Machine-learning estimates, not calculations

crystal  case  theory  remark  result
ZnTe  W_i [+2], zinc-blende  surrogate HSE06  -  energy barrier for diffusion (excluding formation) 1.3 eV
zinc-blende GaP  Ge(i), q = 0  ML-HSE06  -  rate-limiting migration barrier 0.83 eV
c-In2O3  nearest-neighbour configuration of Mo on the In sublattice and Li substituting for In  surrogate HSE06  -  neutral binding energy 4.52 eV
4H-SiC  P_Si-Cu_i pair  ML-estimated HSE06  shallow levels aren't counted  transition level for +1/0 relative to the VBM 2.06 eV